Rough figures, taken from calculations and perturbed at random

- monoclinic HfO2, 1NN complex of one F atom in an interstitial position with one Ca atom in place of a host Hf atom: approximate HSE06 (remark: Ca_Hf–F_i(-1) can rearrange into a lower defect; the host may rearrange around Ca_Hf–F_i(-1); Ca_Hf–F_i can rearrange into a lower defect; the host may rearrange around Ca_Hf(0); F_i can rearrange into a lower defect) binding energy of the complex formed via Ca_Hf(0) + F_i(-1) → Ca_Hf–F_i(-1) 1.72 eV